Machine-learning estimates, not calculations

## θ-Al2O3 (C2/m), La on Al's site next to S on O's site
ML-estimated HSE06 results
binding energy (positive if they attract) (La_Al(+1) + S_O(+2) → La_Al–S_O(+3)): 1.06 eV

## HfO2 (Pca21), Li replacing a Hf atom next to Sc replacing a Hf atom
ML-HSE06 results
binding energy associated with Li_Hf(-1) + Sc_Hf(-1) → Li_Hf–Sc_Hf(-2): 0.27 eV